{"formula": "cubic Cd2Ni2OF6(211) surface", "sg": "Fd-3m", "xc": "ML-r2SCAN+rVV10", "surface energy σ [J m-2]": 1.17}
{"formula": "tetragonal VO(HCO2)2", "sg": "P4212", "xc": "ML-HSE06", "electronic part of the relative permittivity (ε_el)": 2.78}
{"formula": "Sr3Al2As4", "sg": "C2/c", "case": "Si on Al's site", "xc": "ML-HSE06", "remark": "further charges may be stable", "(1-/0) CTL above the VBM [eV]": 1.53}
{"formula": "trigonal cerium nitride (Ce3N2)", "sg": "P-3m1", "case": "(0001)-oriented surface", "xc": "ML-r2SCAN", "ΔE_N* (r2SCAN) [eV]": -2.14}
{"formula": "orthorhombic bismuth tungsten oxide (Bi2WO6)", "sg": "Aea2", "case": "O-site Cl (Cl_O)", "xc": "an ML model of the study of a defect (r2SCAN, against HSE06's band edges)", "remark": "further charges may be stable", "E_f(defect) at E_F = (E_V + E_C)/2 for the most favorable chemical potentials [eV]": 1.01}
{"formula": "monoclinic Hg6Cu2Zn3Mg4Te15", "sg": "P21/c", "xc": "ML-r2SCAN+rVV10", "K_0 [GPa]": 43.2}
{"formula": "orthorhombic C14H20CaO2", "sg": "Fdd2", "xc": "ML-r2SCAN+rVV10", "m_e* [m_0]": 5.2}
{"formula": "monoclinic Zr6Sb2PPd3", "sg": "P21/m", "case": "single Sb ↔ Pd site swap, charge: 0", "xc": "ML-r2SCAN", "formation energy of a close antisite pair [eV]": 1.27}
{"formula": "monoclinic Al2CaSiO6", "sg": "C2/c", "xc": "ML-r2SCAN", "static dielectric constant κ": 7.4}
{"formula": "orthorhombic LiRb2PO4", "sg": "Cmc21", "xc": "ML-r2SCAN", "high-frequency dielectric constant ε_∞ (r2SCAN)": 2.44}
{"formula": "amorphous Y0.87Sc0.13O1.5", "xc": "ML-r2SCAN+rVV10", "remark": "a learned potential made the glass", "gravimetric density [g cm⁻³]": 4.96}
{"formula": "triclinic Ta9Sb6OSe2(11-2) surface", "sg": "P1", "xc": "ML-r2SCAN", "surface energy σ [J m-2]": 0.84}
{"formula": "La2Sc4In2CO", "sg": "P4mm", "xc": "ML-HSE06", "predicted E_gap [eV]": 0.00}
{"formula": "amorphous La0.47Si0.4Ti0.13O1.765", "xc": "an ML model of a learned potential", "specific mass [g cm⁻³]": 4.61}
{"formula": "InGaSb (In content 18.75%)–AlGaSb (Al content 18.75%) heterointerface on a (001) In0.625Al0.375As substrate", "xc": "ML-HSE06 with spin–orbit coupling", "remark": "this method failed a lab check", "band offset CBM(Al0.1875Ga0.8125Sb) − CBM(In0.1875Ga0.8125Sb) [eV]": 0.19}
{"formula": "Au3Zn on a Cd2SeTe(001) substrate", "xc": "ML-r2SCAN with HSE06 band edges", "remark": "this method failed a lab check", "n-type Schottky barrier height [eV]": 0.10}